## YHfGa$_{6}$ (P4/mmm, #123)
ML-r2SCAN results
reflectivity (450 nm): 65.9 %

## Sr$_{4}$NiAg$_{2}$As$_{4}$Pt (P-6m2, #187)
ML-r2SCAN results
reflectivity (450 nm): 35.5 %

## NbAg$_{2}$Ga$_{8}$ (C2/m, #12)
ML-r2SCAN results
reflectivity (450 nm): 64.8 %

## Ba6Sn4AsIr7 (I-4)
ML-r2SCAN results
reflectivity (450 nm): 41.6 %

## Ta5Ni4Si4 (I4/m)
ML-r2SCAN results
reflectivity (450 nm): 47.1 %

## Y2NiPd3Al4 (P4mm)
ML-r2SCAN results
reflectivity (450 nm): 45.8 %

## Cu$_{4}$AuZn$_{5}$ (P4/mmm, #123)
ML-r2SCAN results
reflectivity (450 nm): 48.6 %

## NiMn$_{2}$Te$_{4}$ (C2/m, #12)
ML-r2SCAN results
reflectivity (450 nm): 42.7 %

## BaY$_{2}$CaRh (P4/mmm, #123)
ML-r2SCAN results
reflectivity (450 nm): 48.7 %

## Ti$_{3}$Re$_{9}$P$_{4}$N$_{8}$ (P6$_{3}$/mmc, #194)
ML-r2SCAN results
reflectivity (450 nm): 48.5 %

## MnRh$_{3}$Al$_{2}$ (P-3m1, #164)
ML-r2SCAN results
reflectivity (450 nm): 47.0 %

## Mn$_{2}$CuAl (Fm-3m, #225)
ML-r2SCAN results
reflectivity (450 nm): 40.9 %